Estimated by a model fitted to DFT

We ran surrogate r2SCAN on Be migration by the interstitial mechanism in ZrO2 (P42/nmc) (tetragonal, charge +2) and found that its migration barrier is 1.16 eV. When mobile interstitial Cr in the +4 charge state in HfZrO4 (Pc) (ordered ferroelectric) is calculated with ML-predicted r2SCAN, the diffusion barrier is 2.29 eV. We ran estimated HSE06 on substitutional Mg on the Ge site as a nearest neighbour of La occupying one Si site in zinc-blende SiGe (F-43m) (an ordered alloy) and found that its binding energy (positive if they attract) (La_Si(0) + Mg_Ge(0) → La_Si–Mg_Ge(0)) is 1.55 eV. When interstitially diffusing Mn, q = 0 in SiC (3C) is calculated with ML-predicted HSE06, the diffusion barrier is 2.55 eV. When Zr on interstitial sites carrying total charge +4 in CaF2 (fluorite-type) is calculated with ML-estimated r2SCAN, the migration barrier is 3.07 eV. We ran surrogate HSE06 on Ca occupying one Ge site directly beside Sb at a site normally held by Ge in rutile GeO2 (P42/mnm) and found that its binding energy (positive if they attract) (Ca_Ge(-1) + Sb_Ge(+1) → Ca_Ge–Sb_Ge(0)) is 0.59 eV. When the Cd_Ga–V_Ga complex in the -4 charge state in wurtzite GaN is calculated with estimated r2SCAN, the migration enthalpy is 2.18 eV. When a V_O vacancy beside tin replacing a hafnium atom in polar orthorhombic HfO2 is calculated with surrogate HSE06, the pair binding energy (Sn_Hf(-1) + v_O(0) → Sn_Hf–v_O(-1)) is 1.68 eV. When Mg on Ti's site next to interstitial Fe in rutile TiO2 is calculated with surrogate HSE06, the energy released by the reaction Mg_Ti(-2) + Fe_i(+2) → Mg_Ti–Fe_i(0) is 0.48 eV. We ran ML-predicted HSE06 on H on C's site next to a vacancy of C in C (Fd-3m) (remark: shallow levels aren't counted) and found that its transition level above valence band (+1/0) is 0.96 eV. When Re occupying one Mo site with one Mg atom in place of a host Mo atom as its nearest neighbour in 2H-MoS2 (P63/mmc) is calculated with ML-estimated HSE06 (remark: shallow levels aren't counted), the energy of the -1/-2 transition above the valence band top is 0.9 eV. When a complex of arsenic replacing a nitrogen atom and barium at an aluminum site in wurtzite AlN is calculated with surrogate HSE06 (remark: shallow levels aren't counted), the transition level above valence band (0/-1) is 2.41 eV.